Crystal	Space group	Theory	Remark	Result
Na2AlPb(PO4)3	Cc	ML-PBE0	without LO-TO splitting	top zone-centre optical mode 1220 1/cm
Zn0.25Cd0.75Se0.3125Te0.6875/Mg0.5Hg0.5Te on Zn0.125Cd0.875Te(001)	-	ML-HSE06+SOC	this method failed a lab check	valence band step from Hg0.5Mg0.5Te to Zn0.25Cd0.75Se0.3125Te0.6875 0.02 eV